Machine-learning estimates, not calculations

rhombohedral Ni3S2 (10-11)/anti-ThCr2Si2-type Gd2BiO2 (001) | ML-predicted r²SCAN+rVV10 | work of interfacial separation: 3.07 J/m²
Fm-3m Pd(111) on P-3m1 ZrSe2(0001) | ML-predicted r²SCAN+rVV10 (remark: this method failed a lab check: work of separation) | work of interfacial separation: 1.36 J/m²
P4/mmm NbIr(101) on R-3m KErTe2(10-14) | ML-predicted r²SCAN+rVV10 (remark: this method failed a lab check: work of separation) | work of interfacial separation: 1.58 J/m²
R-3m RbLuSe2(10-14) on P63/mmc SrAgP(10-10) | ML-predicted r²SCAN+rVV10 | work of interfacial separation: 0.61 J/m²
C15 LuIr2 (110)/cubic C (110) | ML-predicted r²SCAN+rVV10 (remark: this method failed a lab check: work of separation) | work of interfacial separation: 4.56 J/m²
V (110)/O-terminated PdCoO2 (0001) | ML-predicted r²SCAN+rVV10 (remark: this method has passed no lab check, and failed one on pairs that react) | work of separation (WoS): 6.38 J/m²
R-3c InF3(10-14) on I-4 Cu2ZnSnS4(001) | ML-predicted r²SCAN+rVV10 | work of interfacial separation: 0.99 J/m²
cubic ZrN (100)/vacancy-ordered double perovskite Cs2ZrCl6 (100) | ML-predicted r²SCAN+rVV10 (remark: this method failed a lab check: work of separation) | work of interfacial separation: 0.3 J/m²
Fm-3m LaSe(100) on P6/mmm NbAu2(10-11) | ML-predicted r²SCAN+rVV10 | work of interfacial separation: 2 J/m²
Fm-3m TaN(100) on Pna21 BeSiN2(010) | ML-predicted r²SCAN+rVV10 (remark: this method failed a lab check: work of separation) | work of interfacial separation: 2.29 J/m²
tetragonal VNi3 (001)/bcc K (100) | ML-predicted r²SCAN+rVV10 | work of interfacial separation: 0.91 J/m²
L12 CuAu3 (111)/hexagonal Pt2Ge (11-21) | ML-predicted r²SCAN+rVV10 | work of interfacial separation: 2.48 J/m²
P63/mmc Sr(0001) on F-43m GaSb(110) | ML-predicted r²SCAN+rVV10 (remark: this method failed a lab check: work of separation) | work of interfacial separation: 1.45 J/m²
tetragonal Ir3Si (101)/bcc Ta (110) | ML-predicted r²SCAN+rVV10 | work of interfacial separation: 6.11 J/m²
Cr (110)/MgF2 (110) | ML-predicted r²SCAN+rVV10 (remark: this method failed a lab check: a work of adhesion's change between two substrates) | work of separation (WoS): 0.84 J/m²
cubic GaAs (110)/cubic KZnF3 (100) | ML-predicted r²SCAN+rVV10 | work of interfacial separation: 0.59 J/m²
fcc Co (111)/cubic Ba2MgWO6 (111) | ML-predicted r²SCAN+rVV10 (remark: this method failed a lab check: work of separation) | work of interfacial separation: 0.83 J/m²
MAX-phase Ti2GaN (0001)/rhombohedral Bi3Se4 (0001) | ML-predicted r²SCAN+rVV10 | work of interfacial separation: 3.43 J/m²
hexagonal NdGa2 (0001)/cubic Cu3Au (110) | ML-predicted r²SCAN+rVV10 | work of interfacial separation: 2.94 J/m²
cubic DyH2 (110)/cubic K2O (110) | ML-predicted r²SCAN+rVV10 (remark: this method failed a lab check: work of separation) | work of interfacial separation: 1.01 J/m²
tetragonal Ba2CaWO6 (101)/hexagonal LiO (10-10) | ML-predicted r²SCAN+rVV10 | work of interfacial separation: 1.15 J/m²
CaCu5-type ThIr5 (10-10)/tetragonal Li2CN2 (101) | ML-predicted r²SCAN+rVV10 (remark: this method failed a lab check: work of separation) | work of interfacial separation: 0.91 J/m²
Fm-3m Co2MnGe(110) on Fm-3m Al(100) | ML-predicted r²SCAN+rVV10 | work of interfacial separation: 3.38 J/m²
Pm-3m SrHg(111) on P-3m1 Ta2C(01-11) | ML-predicted r²SCAN+rVV10 | work of interfacial separation: 1.86 J/m²